At the ML-r2SCAN+rVV10 level, the Co$_2$FeSi(111)/Ca$_2$Sn(100) interface (remark: this method failed a lab check) shows a work of separation (WoS) of 2.33 J/m^2.

At the ML-RPBE level, DySr$_2$Si$_2$ (001) [I4/mmm] shows a ΔE$_{ads}$(OH) at the RPBE level of -1.75 eV.

At the ML-r2SCAN+U level, a neutral O vacancy in FeAl5Ga3As8O32(AsO4) [C2] (O-rich) shows an energy of formation of 2.67 eV.

At the ML model of a learned potential level, silicon-tellurium glass (32 at.% Si and 68 at.% Te) shows a density of 4.27 g/cm³.

At the ML-r²SCAN level, Sc6Co7Al16 [Fm-3m] shows an orientation-averaged linear expansion coefficient α(300 K) of 9.8 ppm/K.

At the ML-r²SCAN level, Si$_{16.5}$Al$_{12.8}$La$_{7.3}$O$_{63.3}$ glass (remark: a learned potential made the glass) shows a low-frequency dielectric constant of 9.0.

According to ML-r²SCAN, a neutral Ti-site vacancy in IrTi$_4$S$_8$ [C2/m] (Ti-rich) has an energy of formation of 4.21 eV.

At the ML-r2SCAN+rVV10 with HSE06 band edges level, SrCaSi(100) on RbTbSe$_2$(10$\bar{1}$4) (remark: 4f levels left out) shows a valence band offset ΔE$_v$ (positive if lower in RbTbSe$_2$) of 1.95 eV.

According to ML-r²SCAN, Ba2Fe3Zn4Mg [P-4m2] has a compression modulus of 46.1 GPa.

According to ML-r2SCAN+rVV10, C$_6$H$_{10}$Br$_2$N$_2$S [P$\bar{1}$] has a compression modulus of 12.9 GPa.

At the ML-r2SCAN+rVV10 with HSE06 band edges level, the interface between Ga(010) and AlF$_3$(11$\bar{2}$0) shows a barrier height Φ$_{Bn}$ of 2.17 eV.

According to ML-r²SCAN, amorphous Al$_2$O$_3$ with a largely disordered Al$_3$Ti metal gate, with 7 interfacial O atoms per nm² (remark: a learned potential made the glass; this method failed a lab check) has an EWF of 3.46 eV.

According to ML-r²SCAN, AlFe12GeBiSb [Pmm2] has a formation energy from the elements of 0.05 eV/atom.

At the ML-r2SCAN+rVV10 level, amorphous Si67Ti17Al16 oxide (remark: a learned potential made the glass) shows a formation energy E$_f$ of -3.03 eV/atom.

According to ML-r2SCAN+rVV10, RbLiGa2Br8 [R-3] has a formation energy from the elements of -1.30 eV/atom.

At the ML-r2SCAN+rVV10 with HSE06 band edges level, Ag(111) on Sc$_2$O$_2$S(0001) (remark: this method failed a lab check) shows a barrier height Φ$_{Bn}$ of 1.00 eV.

According to ML-r2SCAN+U, CsMoF$_4$ (100) [P2$_1$/c] (from the bulk band edges) has an E$_{vac}$ − E$_{VBM}$ of 4.18 eV.

According to ML-r²SCAN, KNa$_7$Y$_8$O$_{16}$ [C2/c] (remark: without LO-TO splitting) has a top zone-centre optical mode of 572 cm-1.

According to ML-r²SCAN, the CrB/InP(110) interface has an interface energy of 1.92 J/m^2.

According to an ML model of a learned potential, Si$_{24.3}$Al$_{8.7}$Ti$_{1.7}$O$_{65.2}$ glass has a density of 2.30 g/cm³.

At the ML-r2SCAN+rVV10 level, the interface between Co(0001) and B-terminated AlB$_2$(0001) (remark: this method failed a lab check) shows an interfacial cleavage energy of 4.15 J/m^2.

According to ML-HSE06 with spin–orbit coupling, GaAs$_{1-x}$P$_x$ (x = 0.625)/In$_{0.125}$Al$_{0.875}$As$_{0.3125}$Sb$_{0.6875}$ (substrate: InAs(001)) (remark: this method failed a lab check) has a conduction band offset ΔE$_c$ (positive if lower in GaAs$_{0.375}$P$_{0.625}$) of 0.89 eV.

At the ML-r²SCAN level, the NbSi$_2$/O-terminated diamond(110) interface shows an interface energy of -1.55 J/m^2.

According to ML-r²SCAN, the Be/β-Ga$_2$O$_3$(001) interface has an interface energy of -2.76 J/m^2.